Predictions of a model fitted to DFT (not calculations).

Task: estimate the ML-DFT (r2SCAN) result for the iron–germanium anti-site defect pair in CaFe2Ge2 (#139) (charge: 0).
Answer: site-exchange energy for two neighboring atoms 2.26 eV

Task: estimate the ML-HSE06 + SOC result for the interface of In0.125Ga0.875As0.1875Sb0.8125 with Al0.8125Ga0.1875As0.3125Sb0.6875 on GaSb(001) (remark: this method failed a lab check).
Answer: ΔE_c (second layer relative to the first layer) 0.56 eV